Output of a DFT surrogate for known or invented materials.

- Sr6Hf2Cr9Sb6O8 (I4/mmm): ML-r²SCAN cohesion energy 4.72 eV/atom
- ZnSc2GeN4 (Cmc21, orthorhombic): ML-r²SCAN cohesion energy 5.15 eV/atom
- Cu5MgLaTe2 (P-1, triclinic): ML-r²SCAN+rVV10 cohesion energy 3.95 eV/atom
- YPtZnGe2 (I-4m2, tetragonal): ML-r²SCAN cohesion energy 4.50 eV/atom
- La6AsP2Se3 (C2/m): ML-r²SCAN+rVV10 cohesion energy 5.76 eV/atom
- Li2Ni3Au5F27 (Fmmm, orthorhombic): ML-r²SCAN cohesion energy 3.16 eV/atom
- C5H6N2NiO6 (P-1, triclinic): ML-r²SCAN cohesion energy 4.88 eV/atom
- Y2TaNi9 (P4/mmm): ML-r²SCAN cohesion energy 5.08 eV/atom